Formula; Symmetry; Functional; Maximum ρλ over the transport axes [×10⁻¹⁶ Ω m²]
Ni₄Mo₂Ta₃; I4/mmm, no. 139; ML-r2SCAN; 30.6
MnPdCr₂; Pmm2, no. 25; ML-r2SCAN; 30.0
PtNb₁₄Ti; P4₁22, no. 91; ML-r2SCAN; 9.8
Bi₄Ir₄U; P4₂/n, no. 86; ML-r2SCAN; 40.4